At the ML-r2SCAN+U+rVV10 shifted to the HSE06 gap level, C₃H₇MnClO₇ [#19] shows a direct absorption edge (α = 1 μm⁻¹) of 5.44 eV.
According to ML-r2SCAN shifted to the HSE06 gap, Li2SrPbV2O8 [Pc] has a direct absorption edge (α = 1 μm⁻¹) of 4.75 eV.
According to ML-r2SCAN shifted to the HSE06 gap, Gd₃SbS₃ [#5] has a direct absorption edge (α = 1 μm⁻¹) of 1.17 eV.
At the ML-r2SCAN+rVV10 shifted to the HSE06 gap level, As₁₄H₁₄MnN₁₀ [#14] shows a direct absorption edge (α = 1 μm⁻¹) of 2.60 eV.
According to ML-r2SCAN shifted to the HSE06 gap, PbRhIO6 [P312] has a direct absorption edge (α = 1 μm⁻¹) of 2.97 eV.
At the ML-r2SCAN shifted to the HSE06 gap level, Ca₂RhTaO₆ [#225] shows a direct absorption edge (α = 1 μm⁻¹) of 3.79 eV.
According to ML-r2SCAN+U shifted to the HSE06 gap, MgNiPt₂O₆ [#65] has a direct absorption edge (α = 1 μm⁻¹) of 2.91 eV.
At the ML-r2SCAN shifted to the HSE06 gap level, Ba₂UO₅ [#15] shows a direct absorption edge (α = 1 μm⁻¹) of 4.61 eV.
According to ML-r2SCAN+rVV10 shifted to the HSE06 gap, BeInAlTe₄ [#82] has a direct absorption edge (α = 1 μm⁻¹) of 2.24 eV.
At the ML-r2SCAN+rVV10 shifted to the HSE06 gap level, Rb₂SnI₅Cl [#107] shows a direct absorption edge (α = 1 μm⁻¹) of 1.44 eV.
At the ML-r2SCAN+rVV10 shifted to the HSE06 gap level, KPuO₂ [#166] shows a direct absorption edge (α = 1 μm⁻¹) of 2.13 eV.
According to ML-r2SCAN+rVV10 shifted to the HSE06 gap, RbH [#225] has a direct absorption edge (α = 1 μm⁻¹) of 3.94 eV.
At the ML-r2SCAN+rVV10 shifted to the HSE06 gap level, Co₂Ge₃S₈ [#81] shows a direct absorption edge (α = 1 μm⁻¹) of 2.82 eV.
According to ML-r2SCAN+rVV10 shifted to the HSE06 gap, CsSrBiBr6 [P63/mmc] has a direct absorption edge (α = 1 μm⁻¹) of 4.35 eV.
According to ML-r2SCAN+rVV10 shifted to the HSE06 gap, C₆H₈CuBF₄N₄ [#2] has a direct absorption edge (α = 1 μm⁻¹) of 4.17 eV.
According to ML-r2SCAN+rVV10 shifted to the HSE06 gap, Li₃TlTiO₄ [#215] has a direct absorption edge (α = 1 μm⁻¹) of 4.79 eV.
At the ML-r2SCAN+rVV10 shifted to the HSE06 gap level, C₁₀H₂₄Cl₂GeP₂ [#15] shows a direct absorption edge (α = 1 μm⁻¹) of 5.06 eV.
At the ML-r2SCAN shifted to the HSE06 gap level, LuBeAlO4 [Pnma] shows a direct absorption edge (α = 1 μm⁻¹) of 6.94 eV.
At the ML-r2SCAN shifted to the HSE06 gap level, LaBTeO₅ [#5] shows a direct absorption edge (α = 1 μm⁻¹) of 5.02 eV.
At the ML-r2SCAN shifted to the HSE06 gap level, LiNdSe₂ [#166] shows a direct absorption edge (α = 1 μm⁻¹) of 3.17 eV.
At the ML-r2SCAN+rVV10 shifted to the HSE06 gap level, C₁₀H₆S₂N₂F₆ [#2] shows a direct absorption edge (α = 1 μm⁻¹) of 3.74 eV.
At the ML-r2SCAN shifted to the HSE06 gap level, hexagonal KLaF₄ [#174] shows a direct absorption edge (α = 1 μm⁻¹) of 9.23 eV.
At the ML-r2SCAN+rVV10 shifted to the HSE06 gap level, Ba₂Bi₂Se₅ [#164] shows a direct absorption edge (α = 1 μm⁻¹) of 1.59 eV.
According to ML-r2SCAN shifted to the HSE06 gap, RbCdPdF₅ [#74] has a direct absorption edge (α = 1 μm⁻¹) of 3.97 eV.